crystal, space group, system, method, remark, result
Ta4Pd5Sn5, I-4, -, ML-r²SCAN, -, hole mass 1.53 m_e
amorphous 41.5TiO2–33.9ZrO2–9.3Ta2O5–15.3SiO2 (mol%), -, -, ML-r²SCAN+rVV10, a learned potential made the glass, Young's modulus 109 GPa
Ga3Al2, P42/mnm, (100) surface, ML-r²SCAN, -, work function 4.24 eV
La2SnS, I-42d, -, ML-r²SCANh, -, predicted band gap 0.10 eV
La2NiCu2, Cmcm, -, ML-r²SCAN, -, predicted band gap 0.00 eV
barium digermanate, C2/c, "V_Ba migration, ion charge: 2, path: the easiest", ML-HSE06 on a learned potential's paths, -, migration barrier 2.07 eV
Ni37W2O40, P1, -, ML-r²SCAN+U, -, shear modulus 91 GPa
PrPa2Rh3, Cmcm, -, "ML-r²SCAN, from the Fermi surface", -, mean plasma frequency 3.04 eV